amorphous SiBO$_x$N$_y$ (Si:B = 94:6, O:N = 28:72) / ML-r²SCAN+rVV10 (remark: a learned potential made the glass) / Young's modulus: 207 GPa
amorphous P0.8In0.2O2.3 on 4H-SiC / ML-r²SCAN with hybrid band edges (remark: a learned potential made the glass; this method failed a lab check) / electron barrier: 3.10 eV
Os(0001) bonded to Ta$_2$O$_5$(111) (B-type pentoxide type) / ML-r²SCAN+rVV10 with HSE06 band edges / electron barrier: 1.37 eV
BiSnBSe4 [P21], (10-1) surface, from the bulk band edges / ML-HSE06 / ionization energy: 5.38 eV